CsLaCdSe3 (Cmcm) / ML-r2SCAN + spin-orbit coupling / spin-orbit-induced spin splitting in the conduction band: 0.0 meV
K2LaYTe4 (P2/m) / ML-r2SCAN + spin-orbit coupling / Eg (r2SCAN+SOC): 1.51 eV
Ge (111) with a MoO3 (100) overlayer / ML-r2SCAN+rVV10 / shortest distance across the interface: 1.83 Å
Hf2ThHgS6 (#164), at a temperature of 300 K / ML-r2SCAN+rVV10 / anharmonic phonon linewidth as a percentage of phonon frequency (weighted by heat capacity): 3.11